Estimates, from a fitted model

Exercise 4. Use the fact that the ML-estimated formation energy of AlNdNa₂CO₆ is -2.64 eV/atom.

Exercise 4. Use the fact that the ML-estimated total thermal conductivity of Pb0.8Cu0.2O is 2.45 W/(m K).

Exercise 4. Use the fact that the ML-estimated fusion temperature of InCl3 is 730 kelvin.

Exercise 4. Use the fact that the ML-estimated band gap of BaAg₁.₉₆Cu₀.₀₄SnSe₄ is 1.30 eV.

Exercise 4. Use the fact that the ML-estimated average atomic volume of WCrLi₂I₂O₁₂ is 13.3 Å³.

Exercise 4. Use the fact that the ML-estimated band gap of AgTbZr₂S₆ is 1.70 eV.

Exercise 4. Use the fact that the ML-estimated ionisation potential of BeN₁₄Si₁₀ is 6.9 electronvolts.

Exercise 4. Use the fact that the ML-estimated band gap of Ba₀.₉₄Sr₀.₀₆Sm₂Sc₂O₇ is 4.64 eV.

Exercise 4. Use the fact that the ML-estimated band gap of Ga₀.₉₇Cu₀.₀₃As is 1.57 eV.

Exercise 4. Use the fact that the ML-estimated θ_D of FeSn3 is 261 kelvins.

Exercise 4. Use the fact that the ML-estimated fusion temperature of Rb3Bi2RhO6 is 1000 kelvin.

Exercise 4. Use the fact that the ML-estimated average atomic volume of MnNaI4O12 is 14.7 Å³.